At the ML-PBEsol+U level, PtFeTi2O6 in Cc shows a maximum piezoelectric coupling k² for the thickness mode of 2.36 %.
At the ML-r²SCAN and HSE06 level, Gd3Lu5O12 in P1 shows a maximum piezoelectric coupling k² for the thickness mode of 0.01 %.
According to ML-r2SCAN meta-GGA, monoclinic Cu2GeMgS2Te2 in No. 5 has a maximum piezoelectric coupling k² for the thickness mode of 0.17 %.
At the ML-r2SCAN meta-GGA level, monoclinic BCd3O7V in No. 8 shows a maximum piezoelectric coupling k² for the thickness mode of 8.84 %.
At the ML-r²SCAN and PBEsol+U level, hexagonal MnNd4OTe6 in No. 186 shows a maximum piezoelectric coupling k² for the thickness mode of 1.08 %.
At the ML-r2SCAN meta-GGA level, CoMg2PS4 in I-42m shows a maximum piezoelectric coupling k² for the thickness mode of 1.17 %.
At the ML-r2SCAN meta-GGA level, CuGa2AsTe2 in I-4m2 shows a maximum piezoelectric coupling k² for the thickness mode of 0.15 %.
According to ML-r²SCAN and HSE06, trigonal Mg4O9Ru2 in No. 150 has a maximum piezoelectric coupling k² for the thickness mode of 0.14 %.
According to ML-r2SCAN meta-GGA, BeCd2Hg2Se5 in I-4 has a maximum piezoelectric coupling k² for the thickness mode of 0.77 %.
At the ML-r²SCAN+rVV10 and r²SCAN level, monoclinic CdHgSe2 in No. 8 shows a maximum piezoelectric coupling k² for the thickness mode of 1.09 %.
At the ML-r2SCAN meta-GGA level, K3Mg2VO6 in P3112 shows a maximum piezoelectric coupling k² for the thickness mode of 0.71 %.
According to ML-r²SCAN and HSE06, AgAlCr4Te8 in F-43m has a maximum piezoelectric coupling k² for the thickness mode of 0.04 %.
At the ML-r²SCAN+rVV10 and r²SCAN level, orthorhombic Se7Sr3Th in No. 44 shows a maximum piezoelectric coupling k² for the thickness mode of 2.62 %.
According to ML-r²SCAN and HSE06, HAlCr4Se8 in F-43m has a maximum piezoelectric coupling k² for the thickness mode of 0.02 %.
At the ML-r2SCAN meta-GGA level, tetragonal BeCN2 in No. 119 shows a maximum piezoelectric coupling k² for the thickness mode of 0.22 %.
At the ML-r2SCAN meta-GGA level, Ca2AsPSe7 in P1 shows a maximum piezoelectric coupling k² for the thickness mode of 8.45 %.
According to ML-r2SCAN meta-GGA, SbGaO2S in P3 has a maximum piezoelectric coupling k² for the thickness mode of 7.96 %.
At the ML-r2SCAN meta-GGA level, orthorhombic F7LaPt in No. 42 shows a maximum piezoelectric coupling k² for the thickness mode of 2.50 %.
According to ML-r2SCAN meta-GGA, Cd4BeSe5 in I-4 has a maximum piezoelectric coupling k² for the thickness mode of 0.48 %.
According to ML-r²SCAN+rVV10 and r²SCAN, tetragonal LaLiTe2 in No. 113 has a maximum piezoelectric coupling k² for the thickness mode of 0.72 %.
At the ML-r²SCAN+rVV10 and r²SCAN level, MgIn4P4S in R3m shows a maximum piezoelectric coupling k² for the thickness mode of 0.16 %.
At the ML-r2SCAN meta-GGA level, monoclinic Al6GeO16P2 in No. 5 shows a maximum piezoelectric coupling k² for the thickness mode of 2.25 %.
At the ML-r2SCAN meta-GGA level, Nb2Co2AlSb in I-42d shows a maximum piezoelectric coupling k² for the thickness mode of 1.41 %.
According to ML-r2SCAN meta-GGA, monoclinic BBrO7Zn3 in No. 8 has a maximum piezoelectric coupling k² for the thickness mode of 4.97 %.
According to ML-r²SCAN and PBEsol+U, hexagonal CdOSe6Y4 in No. 186 has a maximum piezoelectric coupling k² for the thickness mode of 0.67 %.
At the ML-r2SCAN meta-GGA level, rhombohedral CdGa2O6Sn in No. 146 shows a maximum piezoelectric coupling k² for the thickness mode of 2.68 %.
At the ML-r2SCAN meta-GGA level, tetragonal CuMg2SbTe4 in No. 121 shows a maximum piezoelectric coupling k² for the thickness mode of 0.17 %.
According to ML-r2SCAN meta-GGA, monoclinic La6O18Te2W in No. 4 has a maximum piezoelectric coupling k² for the thickness mode of 1.09 %.
At the ML-r²SCAN+rVV10 and r²SCAN level, orthorhombic tellurium(II) oxide (TeO) in No. 29 shows a maximum piezoelectric coupling k² for the thickness mode of 26.60 %.
According to ML-r²SCAN and HSE06, cubic AlLiSb4Se8 in No. 216 has a maximum piezoelectric coupling k² for the thickness mode of 0.25 %.
At the ML-r²SCAN+rVV10 and r²SCAN level, monoclinic Ag2CdSSe3Si in No. 8 shows a maximum piezoelectric coupling k² for the thickness mode of 1.43 %.
According to ML-r²SCAN+U and HSE06, monoclinic GaLaMoO6Sr in No. 7 has a maximum piezoelectric coupling k² for the thickness mode of 0.12 %.